Estimates for ideal, clean interfaces

Q: What does ML-r2SCAN+rVV10 give for Fm-3m Au(100) on P-43m Cu3TaS4(100) (remark: this method failed a lab check: work of separation)?
A: The work of separation is 1.1 J/m².

Q: What does ML-r2SCAN+rVV10 give for Pmmn RuB2(100) on I41/amd Sn(110)?
A: The work of separation is 2.1 J/m².

Task: estimate the ML-r2SCAN+rVV10 result for the hexagonal BN (0001)/rutile CoF$_2$ (100) interface.
Answer: work of separation 0.3 J/m²

Task: estimate the ML-r2SCAN+rVV10 result for the AlB2-type YSi$_2$ (10$\bar{1}$0)/orthorhombic Ag$_2$GeO$_3$ (010) interface (remark: this method failed a lab check: work of separation).
Answer: work of separation 2 J/m²

Q: What does ML-r2SCAN+rVV10 give for the Pu2C3-type Y$_2$C$_3$ (100)/L12 ThRh$_3$ (100) interface?
A: The work of separation is 4 J/m².

Q: What does ML-r2SCAN+rVV10 give for the cubic CoAl (100)/orthorhombic In$_4$Se$_3$ (010) interface (remark: this method failed a lab check: work of separation)?
A: The work of separation is 1.7 J/m².

Task: estimate the ML-r2SCAN+rVV10 result for Fm-3m Co(100) on P-31m InSiTe3(0001) (remark: this method failed a lab check: work of separation).
Answer: work of separation 1.4 J/m²

Task: estimate the ML-r2SCAN+rVV10 result for Im-3m Ra(110) on I4/mcm V5Si3(110).
Answer: work of separation 1.8 J/m²

Task: estimate the ML-r2SCAN+rVV10 result for the hexagonal MoN (10$\bar{1}$1)/tetragonal MoO$_2$ (101) interface.
Answer: work of separation 2.7 J/m²

Task: estimate the ML-r2SCAN+rVV10 result for the L12 VIr$_3$ (100)/cubic CdS (100) interface (remark: this method failed a lab check: work of separation).
Answer: work of separation 3.1 J/m²

Task: estimate the ML-r2SCAN+rVV10 result for the tetragonal MoSi$_2$ (110)/orthorhombic YGe (001) interface.
Answer: work of separation 2.3 J/m²

Task: estimate the ML-r2SCAN+rVV10 result for the rhombohedral Ni$_3$S$_2$ (10$\bar{1}$1)/hexagonal PdTe (10$\bar{1}$0) interface.
Answer: work of separation 0.8 J/m²

Q: What does ML-r2SCAN+rVV10 give for the orthorhombic YGe$_3$ (010)/orthorhombic Nb$_3$B$_4$ (001) interface?
A: The work of separation is 3.8 J/m².

Q: What does ML-r2SCAN+rVV10 give for the tetragonal YSi$_2$ (101)/cubic CdTe (110) interface (remark: this method failed a lab check: work of separation)?
A: The work of separation is 1.1 J/m².

Q: What does ML-r2SCAN+rVV10 give for the tetragonal Pt$_3$Ge (112)/orthorhombic BaB$_2$Se$_6$ (001) interface (remark: this method failed a lab check: work of separation)?
A: The work of separation is 1 J/m².

Q: What does ML-r2SCAN+rVV10 give for the CsCl-type LiTl (110)/WC-type ZrTe (11$\bar{2}$0) interface?
A: The work of separation is 1.1 J/m².

Task: estimate the ML-r2SCAN+rVV10 result for the rhombohedral Ti$_8$C$_5$ (01$\bar{1}$2)/cubic CdSe (100) interface (remark: this method failed a lab check: work of separation).
Answer: work of separation 2.3 J/m²

Q: What does ML-r2SCAN+rVV10 give for the rhombohedral Ni$_3$S$_2$ (10$\bar{1}$1)/cubic Ir (100) interface?
A: The work of separation is 3.1 J/m².

Q: What does ML-r2SCAN+rVV10 give for the C49 ZrSi$_2$ (010)/orthorhombic AlGaN$_2$ (010) [wurtzite (10-10)] interface (remark: this method failed a lab check: work of separation)?
A: The work of separation is 2.7 J/m².

Task: estimate the ML-r2SCAN+rVV10 result for Zr(0001) on TiN(001) (rock salt structure) (remark: this method has passed no lab check, and failed one on pairs that react).
Answer: work of separation 3.3 J/m²

Q: What does ML-r2SCAN+rVV10 give for the tetragonal Ni$_2$B (211)/orthorhombic Ni$_2$Ge (100) interface?
A: The work of separation is 3.6 J/m².

Task: estimate the ML-r2SCAN+rVV10 result for the pyrite-type CuS$_2$ (100)/fcc Ni (110) interface.
Answer: work of separation 2.8 J/m²

Q: What does ML-r2SCAN+rVV10 give for Pm-3m MgPd(110) on Fm-3m KBr(110) (remark: this method failed a lab check: work of separation)?
A: The work of separation is 0.5 J/m².

Q: What does ML-r2SCAN+rVV10 give for the SnSe (100) [Pnma]/triclinic Fe$_3$Al$_2$Si$_3$ (001) interface?
A: The work of separation is 1.6 J/m².